Estimates for ideal, clean interfaces

We ran ML-r2SCAN+rVV10 on the CrB4(001) [Pnnm]/TlBiTe2(0001) [R-3m] interface (remark: this method failed a lab check: work of separation) and found that its interfacial work of separation is 0.96 J/m². We ran ML-r2SCAN+rVV10 on the LiZn(111) [Fd-3m]/ScAl3(111) [Pm-3m] interface and found that its interfacial work of separation is 1.51 J/m². When Zn(0001) on C(0001) (graphite structure) is calculated with ML-r2SCAN+rVV10 (remark: this method failed its lab check), the interfacial work of separation is 0.31 J/m². We ran ML-r2SCAN+rVV10 on P-4m2 AlGaAs2(112) [zincblende (110)] on Aem2 Bi2TeO5(100) and found that its interfacial work of separation is 0.59 J/m². We ran ML-r2SCAN+rVV10 on the Ti2N(210) [P42/mnm]/CsAu(110) [Pm-3m] interface (remark: this method failed a lab check: work of separation) and found that its interfacial work of separation is 1.43 J/m². When Fm-3m AcH2(111) on Pnnm Pd2B(010) is calculated with ML-r2SCAN+rVV10, the interfacial work of separation is 2.19 J/m². We ran ML-r2SCAN+rVV10 on the PtAl(111) [P213]/C(111) [Fd-3m] interface (remark: this method failed a lab check: work of separation) and found that its interfacial work of separation is 3.93 J/m². When the Ba3SiO5(110) [I4/mcm]/MgGeN2(010) [Pna21] interface is calculated with ML-r2SCAN+rVV10, the interfacial work of separation is 1.66 J/m². When the HfTe2(0001) [P-3m1]/TlErS2(0001) [R-3m] interface is calculated with ML-r2SCAN+rVV10 (remark: this method failed a lab check: work of separation), the interfacial work of separation is 0.24 J/m². When the HfGe2(010) [Cmcm]/LaNi2(111) [Fd-3m] interface is calculated with ML-r2SCAN+rVV10, the interfacial work of separation is 2.75 J/m². We ran ML-r2SCAN+rVV10 on the W2C(101) [Pbcn]/Rb2PtS2(001) [Immm] interface (remark: this method failed a lab check: work of separation) and found that its interfacial work of separation is 1.44 J/m². We ran ML-r2SCAN+rVV10 on the Pt3Ge2(100) [Pnma]/KI(110) [Fm-3m] interface (remark: this method failed a lab check: work of separation) and found that its interfacial work of separation is 0.7 J/m². We ran ML-r2SCAN+rVV10 on V(110) on ZrC(001) (rock salt structure) (remark: this method has passed no lab check, and failed one on pairs that react) and found that its interfacial work of separation is 3.95 J/m². We ran ML-r2SCAN+rVV10 on the MoO2(100) [P21/c]/Mg(0001) [P63/mmc] interface and found that its interfacial work of separation is 1.87 J/m². When Fm-3m NdTe(100) on Fm-3m KBr(100) is calculated with ML-r2SCAN+rVV10 (remark: this method failed a lab check: work of separation), the interfacial work of separation is 0.55 J/m². We ran ML-r2SCAN+rVV10 on the YSi2(10-10) [P6/mmm]/PbF2(110) [Fm-3m] interface (remark: this method failed a lab check: work of separation) and found that its interfacial work of separation is 0.31 J/m². We ran ML-r2SCAN+rVV10 on the Tm(0001) [P63/mmc]/PdCoO2(0001) [R-3m] interface and found that its interfacial work of separation is 6.32 J/m². When the ZnGa2O4(110) [Fd-3m]/SrHfO3(001) [Pnma] interface is calculated with ML-r2SCAN+rVV10, the interfacial work of separation is 2.78 J/m². When the Pd3S(001) [Cmcm]/ZrCoBi(110) [F-43m] interface is calculated with ML-r2SCAN+rVV10 (remark: this method failed a lab check: work of separation), the interfacial work of separation is 2.43 J/m². We ran ML-r2SCAN+rVV10 on the ScPd3(111) [Pm-3m]/VN(100) [Fm-3m] interface and found that its interfacial work of separation is 2.23 J/m². We ran ML-r2SCAN+rVV10 on the HoHg(110) [Pm-3m]/LiCl(100) [Fm-3m] interface (remark: this method failed a lab check: work of separation) and found that its interfacial work of separation is 0.56 J/m². We ran ML-r2SCAN+rVV10 on I4/mcm Ta5Si3(110) on Fm-3m Cs2SnCl6(100) (remark: this method failed a lab check: work of separation) and found that its interfacial work of separation is 0.67 J/m². We ran ML-r2SCAN+rVV10 on Fm-3m Al(111) on Fm-3m AcH2(110) and found that its interfacial work of separation is 1.13 J/m². When R-3m RbHoSe2(10-14) on R-3m KHoS2(10-11) is calculated with ML-r2SCAN+rVV10, the interfacial work of separation is 0.41 J/m².